All results below come from a machine-learned surrogate that estimates what the named method would give; none is a calculation or measurement. Some random noise has been added.

Going by surrogate HSE06, the defect-pair binding energy for germanium with Re substituting for Ge sitting right next to one Ta atom in an interstitial position (remark: all defects neutral) should be 2.79 eV.
According to surrogate HSE06, the pair binding strength (energy by which the neutral pair lies below its separate neutral constituents) for the Au interstitial as a nearest neighbour of Te occupying one Ge site in Ge equals 0.8 eV.
We report the surrogate HSE06 complex binding energy (sum of the two neutral formation energies minus that of the neutral pair) for the nearest-neighbour configuration of Zn on the Si sublattice and interstitial Al in SiGe, ordered as zinc blende (the real alloy is random) as about 2.5 eV.
The surrogate HSE06 number for the total neutral-cluster binding energy of a single PSe2V defect in germanium is 5.7 eV.
Surrogate HSE06 puts the neutral binding energy (referenced to the two isolated neutral defects, positive if pairing is favoured) for a pair of adjacent defects in silicon comprising a single Au interstitial and an interstitial F atom at 1.3 eV.
Estimated interstitial detachment energy (cost of moving the added interstitial far from the cluster, all species neutral) for the defect in Si made by adding one Fe atom in an interstitial position to a vacancy whose nearest neighbours include one Sn (surrogate HSE06): 2.9 eV.
For reference, the surrogate HSE06 defect binding energy (pair and separate parts all uncharged, positive means bound) for silicon with an extra Mo atom between lattice sites sitting right next to the N interstitial is 1.94 eV.
For a vacant site bordered by four Zn in substitutional positions in Si with an extra Ru atom between lattice sites attached, the surrogate HSE06 sequential binding energy (energy with which the preformed neutral cluster holds one further neutral interstitial) is 2.9 eV.
Property: neutral binding energy (referenced to the two isolated neutral defects, positive if pairing is favoured); system: a pair of adjacent defects in SiGe (F-43m) comprising In at a site normally held by Ge and substitutional In on the Ge site; surrogate HSE06 value: about 0.25 eV.
